{"compound": "cubic LaPd3 (111)/rhombohedral NiCl2 (0001) Schottky contact", "method": "ML-r2SCAN+rVV10 with HSE06 band edges", "remark": "this method failed a lab check", "n-type SBH [eV]": 1.07}